ML-r2SCAN+rVV10 gives the (010) surface of Li6ZrPb2Se9 [Cc] a specific surface energy of 0.40 J m⁻².

ML-HSE06 on a learned potential's paths gives Br vacancy (V_Br) diffusion in Sr₂TaTeBr₃Cl₂O₄ [Pccn, orthorhombic] (ion charge: -1, path: the easiest) an E_m of 0.60 eV.

ML-r2SCAN and r2SCAN+rVV10 predicts that ThS2 [P4/nmm] has a total (electronic + ionic) dielectric constant of 24.0.

ML-r2SCAN+rVV10 with HSE06 band edges gives rutile-structured SnO₂(100) with a NiAl(110) overlayer a Schottky barrier Φ_n of -0.47 eV.

ML-r2SCAN predicts that Ti₂RhN [R3̄m, rhombohedral] has a ħω_p of 4.64 eV.

ML-r2SCAN predicts that glassy Hf₃₇.₅Y₁.₂O₃₀.₇N₃₀.₇ (remark: a learned potential made the glass) has a zero-frequency dielectric constant of 25.0.

ML-r2SCAN+rVV10 gives amorphous Te78Ti16Bi3La3 oxide (remark: a learned potential made the glass) an energy of formation ΔE_f of -1.51 eV atom⁻¹.

ML-r2SCAN with hybrid band edges predicts that the a-Nb₀.₇Ge₀.₃O₂.₃₅/GaN interface (remark: a learned potential made the glass; this method failed a lab check) has a conduction-band offset ΔE_c (Nb₀.₇Ge₀.₃O₂.₃₅ minus GaN) of 1.00 eV.

ML-r2SCAN+U predicts that Ca₂Ni₃O₈ [C2/m, monoclinic] (remark: without LO-TO splitting) has a highest optical phonon frequency at Γ of 681 1/cm.

ML-r2SCAN+rVV10 with HSE06 band edges predicts that P63/mmc AgCoO2(0001) on Cmcm CaSO4(010) has a valence band discontinuity ΔE_v (positive if higher in AgCoO₂) of 4.01 eV.

ML-r2SCAN+rVV10 gives glassy germanium-arsenic-selenium (14 at.% Ge, 43 at.% As and 43 at.% Se) (remark: a learned potential made the glass) an E of 19.1 GPa.

ML-HSE06 + spin-orbit coupling predicts that Al0.625Ga0.375As/In0.1875Al0.3125Ga0.5As on GaAs(001) (remark: this method failed a lab check) has a valence band discontinuity ΔE_v (positive if higher in Al₀.₆₂₅Ga₀.₃₇₅As) of -0.26 eV.

ML-r2SCAN+rVV10 with HSE06 band edges predicts that arsenene monolayer/Ru(0001) (remark: this method failed a lab check) has a Schottky barrier Φ_n of 0.86 eV.

ML-r2SCAN and r2SCAN+rVV10 predicts that Zn₄Pb₂S₂Cl₂O₁₁ [C2, monoclinic] has a total (electronic + ionic) dielectric constant of 16.6.

ML-HSE06 + spin-orbit coupling predicts that the GaN/Al₀.₈₇₅In₀.₁₂₅N heterojunction on a (101̄0) AlN substrate (remark: this method failed a lab check) has a conduction band discontinuity ΔE_c (positive if higher in In₀.₁₂₅Al₀.₈₇₅N) of 0.49 eV.

ML-r2SCAN predicts that Ba₃ScLi₂O₉ [P3̄m1, trigonal] has a ħω_p of 1.40 eV.